A fitted model's guesses for materials that may not exist (not simulated directly).

compound  space group  functional  remark  minimum lattice thermal conductivity [W/(m K)]
Cu2GaZn  P4/mmm  ML-r²SCAN  probably metallic, and in good metals electrons carry most of the heat  0.90
rhombohedral Sr2OS  R-3m, rhombohedral  ML-r2SCAN+rVV10  -  0.813
tetragonal YLa3Si4  P4/mmm, tetragonal  ML-r²SCAN  probably metallic, and in good metals electrons carry most of the heat  0.708
cubic CoMn3Sb8  Pa-3, cubic  ML-r²SCAN  -  0.610